Estimates, from a fitted model

# room-temperature ML-estimated Poisson's ratio for the gadolinium magnesium titanium oxide Gd2MgTiO6
value = '0.27'